Estimates for ideal, clean interfaces

According to ML-r2SCAN+rVV10, a tetragonal CuInSe2(110)/InSe(0001) [P63/mmc] junction has a work of separation of 0.18 J/m².
At the ML-r2SCAN+rVV10 level, Fm-3m Au(110) on Fddd Sc2S3(001) (remark: this method failed a lab check: work of separation) shows a work of separation of 1.11 J/m².
According to ML-r2SCAN+rVV10, a rock-salt InTe(110)/marcasite-type NiSb2(010) junction has a work of separation of 0.78 J/m².
According to ML-r2SCAN+rVV10, a tetragonal Mo5Ge3(100)/SiO2(001) [I-42d] junction (remark: this method failed a lab check: work of separation) has a work of separation of 1.99 J/m².
At the ML-r2SCAN+rVV10 level, a tetragonal WO3(001)/orthorhombic Rh2O3(100) junction shows a work of separation of 1.06 J/m².
At the ML-r2SCAN+rVV10 level, a cubic HfN(100)/chalcopyrite MgGeP2(001) junction (remark: this method failed a lab check: work of separation) shows a work of separation of 1.72 J/m².
According to ML-r2SCAN+rVV10, Pnma Fe3C(110) on Fm-3m ScSe(100) has a work of separation of 2.12 J/m².
At the ML-r2SCAN+rVV10 level, an AlB2-type ThNi2(10-10)/cubic KZnF3(110) junction (remark: this method failed a lab check: work of separation) shows a work of separation of 1.39 J/m².
According to ML-r2SCAN+rVV10, an orthorhombic CaCl2(100)/cubic PbSe(100) junction has a work of separation of 0.37 J/m².
According to ML-r2SCAN+rVV10, an orthorhombic CuTe(001)/zircon-type ZrSiO4(100) junction (remark: this method failed a lab check: work of separation) has a work of separation of 0.28 J/m².
At the ML-r2SCAN+rVV10 level, Pnma IrGe(011) on Cmcm TaB(010) shows a work of separation of 4.21 J/m².
According to ML-r2SCAN+rVV10, a face-centered cubic Ni(110)/hexagonal GaN(11-20) junction (remark: this method failed a lab check: work of separation) has a work of separation of 2.37 J/m².
According to ML-r2SCAN+rVV10, TiAl(101)/B-terminated ScB2(11−21) (remark: this method has passed no lab check, and failed one on pairs that react) has a work of separation of 4.28 J/m².
According to ML-r2SCAN+rVV10, an orthorhombic CaBr2(010)/hexagonal InGaO3(10-12) junction has a work of separation of 0.95 J/m².
At the ML-r2SCAN+rVV10 level, a hexagonal SrAg5(10-10)/NaCl-type NdSb(100) junction shows a work of separation of 1.2 J/m².
According to ML-r2SCAN+rVV10, I4/mmm TiAl3(112) on P-3m1 Sb2Te(0001) has a work of separation of 1.11 J/m².